Machine-learning estimates, not calculations

[surrogate r2SCAN+rVV10] fcc platinum(110)/hexagonal Pm(0001) interface: interface separation energy = 4.92 J/m²
[surrogate r2SCAN+rVV10] orthorhombic BaPd(010)/hexagonal technetium(10-11) interface: interface separation energy = 2.09 J/m²
[surrogate r2SCAN+rVV10] hexagonal tungsten diselenide (0001)/cubic barium magnesium tungstate (111) interface: interface separation energy = 0.46 J/m²
[surrogate r2SCAN+rVV10] cubic TbNiSb(110)/orthorhombic antimony trisulfide (100) interface: interface separation energy = 1.26 J/m²
[surrogate r2SCAN+rVV10] cubic MgPd(111)/monoclinic CuAl(001) interface: interface separation energy = 3.11 J/m²
[surrogate r2SCAN+rVV10] bcc molybdenum(110)/orthorhombic SRO(010) interface: interface separation energy = 4.26 J/m²
[surrogate r2SCAN+rVV10] hexagonal molybdenum diselenide (0001)/rhombohedral yttrium oxyfluoride (01-12) interface: interface separation energy = 0.36 J/m²
[surrogate r2SCAN+rVV10] monoclinic Cu2SiS3(010)/tetragonal InGaAs2(100) [zincblende (110)] interface: interface separation energy = 0.48 J/m²
[surrogate r2SCAN+rVV10] orthorhombic platinum monogermanide (001)/tetragonal bismuth oxybromide (001) interface (remark: this method failed a lab check: work of separation): interface separation energy = 0.32 J/m²
[surrogate r2SCAN+rVV10] P63/mmc Ti2AlC(0001) on R-3m RbDyO2(10-11) (remark: this method failed a lab check: work of separation): interface separation energy = 1.66 J/m²
[surrogate r2SCAN+rVV10] tetragonal silver aluminum selenide (101)/cubic SnF3(100) interface: interface separation energy = 0.57 J/m²
[surrogate r2SCAN+rVV10] cubic niobium-tin(110)/tetragonal thallium tetrafluoroaluminate (001) interface (remark: this method failed a lab check: work of separation): interface separation energy = 1.11 J/m²
[surrogate r2SCAN+rVV10] P-3m1 Co2AlSi2(0001) on Fm-3m KBr(100) (remark: this method failed a lab check: work of separation): interface separation energy = 0.36 J/m²
[surrogate r2SCAN+rVV10] cubic tantalum nitride (100)/rhombohedral antimony(0001) interface: interface separation energy = 1.15 J/m²
[surrogate r2SCAN+rVV10] lead(111)/hafnium oxide (111) (baddeleyite type) interface (remark: this method failed a lab check: a work of adhesion's change between two substrates): work of interfacial separation per unit area = 0.46 J/m²
[surrogate r2SCAN+rVV10] orthorhombic cobalt sulfarsenide (010)/tetragonal Sr3Ti2O7(001) interface: interface separation energy = 0.69 J/m²
[surrogate r2SCAN+rVV10] I4/mmm WSi2(001) on P63/mmc InGaO3(10-12) (remark: this method failed a lab check: work of separation): interface separation energy = 2.39 J/m²
[surrogate r2SCAN+rVV10] cerium(111)/Ti-terminated 211 MAX-type titanium tin carbide (0001) interface (remark: this method has passed no lab check, and failed one on pairs that react): work of interfacial separation per unit area = 2.95 J/m²
[surrogate r2SCAN+rVV10] cubic ZrRu(110)/L12 ScRh3(100) interface: interface separation energy = 4.72 J/m²
[surrogate r2SCAN+rVV10] hexagonal cadmium(10-11)/hexagonal tantalum diboride (0001) interface: interface separation energy = 2.98 J/m²
[surrogate r2SCAN+rVV10] I4/mcm Mo5Ge3(110) on P43212 ZnP2(001) (remark: this method failed a lab check: work of separation): interface separation energy = 1.93 J/m²
[surrogate r2SCAN+rVV10] hexagonal SrAg5(0001)/fluorite-type mercuric fluoride (111) interface (remark: this method failed a lab check: work of separation): interface separation energy = 2.8 J/m²
[surrogate r2SCAN+rVV10] gold(001)/N-terminated antiperovskite-type Ti3AlN(001) interface (remark: this method has passed no lab check, and failed one on pairs that react): work of interfacial separation per unit area = 2.7 J/m²
[surrogate r2SCAN+rVV10] cubic gallium phosphide (100)/tetragonal CuBSe2(101) interface: interface separation energy = 1.25 J/m²
[surrogate r2SCAN+rVV10] monoclinic Pt6Si5(001)/α-ThSiO4(100) interface (remark: this method failed a lab check: work of separation): interface separation energy = 1.52 J/m²
[surrogate r2SCAN+rVV10] rutile iridium oxide (110)/MoSi2-type TaNi2(112) interface: interface separation energy = 4.87 J/m²
[surrogate r2SCAN+rVV10] I4/mmm CaO2(001) on P3121 Te(10-10): interface separation energy = 0.27 J/m²
[surrogate r2SCAN+rVV10] hexagonal zirconium diboride (0001)/hexagonal NbAu2(10-10) interface: interface separation energy = 6.31 J/m²
[surrogate r2SCAN+rVV10] fcc gold(111)/trigonal tin diselenide (0001) interface (remark: this method failed a lab check: work of separation): interface separation energy = 0.7 J/m²
[surrogate r2SCAN+rVV10] tetragonal chromium dioxide (100)/hexagonal Pm(0001) interface: interface separation energy = 3.54 J/m²
[surrogate r2SCAN+rVV10] Fm-3m CoSi2(111) on P-6m2 LiPd(10-11): interface separation energy = 2.77 J/m²
[surrogate r2SCAN+rVV10] cubic PdCu3(110)/rhombohedral cadmium chloride (0001) interface (remark: this method failed a lab check: work of separation): interface separation energy = 0.47 J/m²